AgCr2Na3O8 (space group C2) by ML-r2SCAN → predicted minimum direct band gap 1.72 eV